Learned estimates of DFT results for real and hypothetical materials

crystal  method  remark  hole barrier from the first layer into the second [eV]
NaTa0.25Nb0.75O3/Ba0.5Ca0.5TiO3 on K0.5Ag0.5Ta0.75Sb0.25O3(001)  an ML model of a dielectric-dependent hybrid+SOC  this method failed a lab check  -0.2
KTaO3/K0.5Ag0.5Ta0.25Sb0.75O3 on PtTiO3(001)  an ML model of a dielectric-dependent hybrid+SOC  this method failed a lab check  -0.4
junction between β-Al0.75In0.25GaO3 and β-AlGaO3 on a (−201) β-Al0.75In0.5Ga0.75O3 substrate  an ML model of a dielectric-dependent hybrid+SOC  this method failed a lab check  0.2
junction between PbTiO3 and LaScO3 on a (001) KTa0.75Nb0.25O3 substrate  an ML model of a dielectric-dependent hybrid+SOC  this method failed a lab check  1.0
junction between SrZr0.25Hf0.75O3 and BaZr0.75Sn0.25O3 on a (001) LaLuO3 substrate  an ML model of a dielectric-dependent hybrid+SOC  this method failed a lab check  -0.1
Sr0.5Ca0.5Zr0.5Ti0.5O3/Ba0.5Sr0.5Sn0.25Ti0.75O3 on KTaO3(001)  an ML model of a dielectric-dependent hybrid+SOC  this method failed a lab check  -0.3
junction between AgNbO3 and PbTi0.75Ge0.25O3 on a (001) LaGaO3 substrate  an ML model of a dielectric-dependent hybrid+SOC  this method failed a lab check  -0.2
SrHf0.5Ti0.5O3/Ba0.5Pb0.5TiO3 on SrTiO3(001)  an ML model of a dielectric-dependent hybrid+SOC  this method failed a lab check  -1.3